ML estimates for real and hypothetical materials (not calculations)

WC(10-10) [P-6m2]/GeO2(01-11) [P3121], coincidence cell 2 by ML-r2SCAN+rVV10 with HSE06 band edges (remark: this method failed a lab check) => barrier height ΦBp 4.1 eV
MnPt(001) [P4/mmm]/TaRuSb(110) [F-43m] by ML-r2SCAN+rVV10 with HSE06 band edges (remark: this method failed a lab check) => barrier height ΦBp 0.7 eV
TiW(110) [Fd-3m] [bcc (110)]/Ba2In2O5(100) [Ima2] by ML-r2SCAN+rVV10 with HSE06 band edges (remark: this method failed a lab check) => barrier height ΦBp 2.2 eV
Cu3Sn(100) [Pmmn]/La2SiO5(010) [P21/c] by ML-r2SCAN+rVV10 with HSE06 band edges (remark: this method failed a lab check) => barrier height ΦBp 3.4 eV
Cr2AlC(0001) [P63/mmc]/SiGe(110) [F-43m] by ML-r2SCAN+rVV10 with HSE06 band edges (remark: this method failed a lab check) => barrier height ΦBp 0.3 eV
Ca(100) [Fm-3m]/BN(0001) [P63/mmc] by ML-r2SCAN+rVV10 with HSE06 band edges (remark: this method failed a lab check) => barrier height ΦBp 4.7 eV
Ta(100) [Im-3m]/Cs2P3(111) [Fmmm], coincidence cell 2 by ML-r2SCAN+rVV10 with HSE06 band edges (remark: this method failed a lab check) => barrier height ΦBp 0.6 eV
TaS2(0001) [P63/mmc]/BiSe2(100) [C2/m] by ML-r2SCAN+rVV10 with HSE06 band edges (remark: this method failed a lab check) => barrier height ΦBp 0.2 eV
Mo(100) [Im-3m]/Na2O(111) [Fm-3m] by ML-r2SCAN+rVV10 with HSE06 band edges (remark: this method failed a lab check) => barrier height ΦBp 3.0 eV
Ir(100) [Fm-3m]/YCrO3(001) [Pnma] by ML-r2SCAN+rVV10 with HSE06 band edges (remark: this method failed a lab check) => barrier height ΦBp 2.1 eV
PrPt2(110) [Fd-3m]/Te(10-10) [P3121] by ML-r2SCAN+rVV10 with HSE06 band edges (remark: this method failed a lab check; 4f levels left out) => barrier height ΦBp 0.1 eV
Cu(111) [Fm-3m]/MnSe(100) [Fm-3m] by ML-r2SCAN+rVV10 with HSE06 band edges (remark: this method failed a lab check) => barrier height ΦBp 1.0 eV
La10Si8O3(10-10) [P6/mmm]/P2O5(100) [Pnma] by ML-r2SCAN+rVV10 with HSE06 band edges (remark: this method failed a lab check) => barrier height ΦBp 6.7 eV
P4/mmm CoPt(001) on Cm InGa3N4(010) [wurtzite (11-20)] by ML-r2SCAN+rVV10 with HSE06 band edges (remark: this method failed a lab check) => barrier height ΦBp 1.8 eV
Al(100) [Fm-3m]/AgCd2GaS4(100) [Pmn21] by ML-r2SCAN+rVV10 with HSE06 band edges (remark: this method failed a lab check) => barrier height ΦBp 1.9 eV
PrCd(110) [Pm-3m]/CaNb2O6(010) [Pbcn] by ML-r2SCAN+rVV10 with HSE06 band edges (remark: this method failed a lab check; 4f levels left out) => barrier height ΦBp 4.6 eV
Mo2C(010) [Pbcn]/ZrO2(100) [Pca21] by ML-r2SCAN+rVV10 with HSE06 band edges (remark: this method failed a lab check) => barrier height ΦBp 4.1 eV
V(100) [Im-3m]/La2SiO5(010) [P21/c] by ML-r2SCAN+rVV10 with HSE06 band edges (remark: this method failed a lab check) => barrier height ΦBp 4.6 eV
Co2Si(001) [Pnma]/CaS(110) [Fm-3m] by ML-r2SCAN+rVV10 with HSE06 band edges (remark: this method failed a lab check) => barrier height ΦBp 2.3 eV
TaO2(100) [P42/mnm]/CaGeN2(100) [I-42d] by ML-r2SCAN+rVV10 with HSE06 band edges (remark: this method failed a lab check) => barrier height ΦBp 2.1 eV
Ni(110) [Fm-3m]/TlSbTe2(10-14) [R-3m] by ML-r2SCAN+rVV10 with HSE06 band edges (remark: this method failed a lab check) => barrier height ΦBp 0.1 eV
NdSe(100) [Fm-3m]/GaP(110) [F-43m] by ML-r2SCAN+rVV10 with HSE06 band edges (remark: this method failed a lab check; 4f levels left out) => barrier height ΦBp 0.9 eV
ErMg(100) [Pm-3m]/Ag2BaSnSe4(100) [I222] by ML-r2SCAN+rVV10 with HSE06 band edges (remark: this method failed a lab check; 4f levels left out) => barrier height ΦBp 0.3 eV
TiRu(100) [Pm-3m]/Ga2Te5(121) [I4/m] by ML-r2SCAN+rVV10 with HSE06 band edges (remark: this method failed a lab check) => barrier height ΦBp 0.7 eV
Zr3Si(110) [P42/n]/KDyS2(10-14) [R-3m] by ML-r2SCAN+rVV10 with HSE06 band edges (remark: this method failed a lab check; 4f levels left out) => barrier height ΦBp 2.7 eV
Pm-3m HfRu(111) on Ia-3 Dy2O3(110) by ML-r2SCAN+rVV10 with HSE06 band edges (remark: this method failed a lab check; 4f levels left out) => barrier height ΦBp 4.2 eV
I4/mcm Ta2B(001) on P3221 SiO2(01-11) by ML-r2SCAN+rVV10 with HSE06 band edges (remark: this method failed a lab check) => barrier height ΦBp 5.3 eV
Fm-3m HfN(100) on P21/m ZrSe3(001) by ML-r2SCAN+rVV10 with HSE06 band edges (remark: this method failed a lab check) => barrier height ΦBp 0.8 eV
Ti(0001) [P63/mmc]/ZnIn2Te4(100) [I-4] by ML-r2SCAN+rVV10 with HSE06 band edges (remark: this method failed a lab check) => barrier height ΦBp 0.6 eV
Rh(111) [Fm-3m]/InN(10-10) [P63mc] by ML-r2SCAN+rVV10 with HSE06 band edges (remark: this method failed a lab check) => barrier height ΦBp 1.2 eV
VIr3(110) [Pm-3m]/CdTe(110) [F-43m] by ML-r2SCAN+rVV10 with HSE06 band edges (remark: this method failed a lab check) => barrier height ΦBp 1.2 eV
ZrN(100) [Fm-3m]/GaSe(0001) [P63/mmc] by ML-r2SCAN+rVV10 with HSE06 band edges (remark: this method failed a lab check) => barrier height ΦBp 1.5 eV